Task: estimate the ML-r2SCAN result for a-Co₆₈Cr₆Si₂P₂₄ (remark: a learned potential made the glass).
Answer: mass per unit volume 7.7 g/cm3

Task: estimate the ML-r2SCAN+rVV10 with HSE06 band edges result for Ag(111) on LiNbO3(11−20) (lithium niobate structure).
Answer: φBn 0.8 eV

Task: estimate the ML-r2SCAN+rVV10 result for R-3m Ba3Nb2O8(01-12) on Pm-3m YPd3(100) (remark: this method failed a lab check).
Answer: separation work 1.4 J m-2

Q: What does ML-r2SCAN give for MoLaSiO (P4/nmm)?
A: The K0 is 106 GPa.

Task: estimate the ML-r2SCAN+U and HSE06 result for BaV2(P2O7)2 (P-1).
Answer: ion-clamped dielectric constant 2.9

Task: estimate the ML-r2SCAN+rVV10 result for glassy (HfO₂)₀.₄₈(ZrO₂)₀.₄(TiO₂)₀.₁₂ (remark: a learned potential made the glass).
Answer: mass per unit volume 7.3 g/cm3

Task: estimate the ML-r2SCAN result for glassy Si₀.₅₄La₀.₃₁Sc₀.₁₅O₁.₂₈₇N₀.₃₂₂ (remark: a learned potential made the glass).
Answer: estimated E_gap (incl. tail states) 3.5 eV

Q: What does ML-r2SCAN give for Zn₂Al₄AgY (P6₃mc)?
A: The elastic shear modulus is 52 GPa.

Q: What does ML-r2SCAN+rVV10 give for La₂Sr₂Sb₂O (I4/mmm)?
A: The K0 is 56 GPa.

Task: estimate the ML-r2SCAN result for CdLi₂GeTe₂S₂ (C2).
Answer: conduction-band effective mass 0.5 m_0

Task: estimate the ML-RPBE result for a Ba₄Na₈SiSn₃Te₁₆(0 0 1) slab (I222).
Answer: H adsorption energy (RPBE) 0.8 eV

Q: What does ML-r2SCANh give for GaTaO₄ (gallium tantalate) (C222₁)?
A: The static k value is 15.

Task: estimate the ML-HSE06 + spin-orbit coupling result for Si0.03125Ge0.96875/Zn0.3125Mg0.6875S0.8125Te0.1875 on Ge0.9Sn0.1(001) (remark: this method failed a lab check).
Answer: VBO (first layer relative to the second layer) 1.9 eV

Q: What does ML-r2SCAN+U, with HSE06's ε∞ give for FeS₂O₆ (iron(II) dithionate) (P1̄)?
A: The static k value is 5.8.

Q: What does ML-r2SCAN give for W4Bi5 (I4/mmm)?
A: The estimated energy band gap is 0.0 eV.

Q: What does ML-RPBE give for the (10-10) surface of Nd3NiGaSe7 (P63)?
A: The O adsorption energy (RPBE) is 0.9 eV.